Surrogate-model predictions

P63/mmc NiAs(10-10) on Pmmn Cu3Al(100) was studied in surrogate r²SCAN+rVV10, where its work of separation (WoS) equals 1.97 J/m².

CoSi₂(111)/ZnO(0001)A was studied in surrogate r²SCAN+rVV10 (remark: this method failed a lab check: work of separation), where its work of separation (WoS) equals 2.44 J/m².

Fm-3m HfN(100) on Fm-3m Co(100) was studied in surrogate r²SCAN+rVV10, where its work of separation (WoS) equals 3.17 J/m².

Within surrogate r²SCAN+rVV10, fcc Co(110)/Cs₂TeCl₆(111) (remark: this method failed a lab check: work of separation) is found to have a work of separation (WoS) of 1.06 J/m².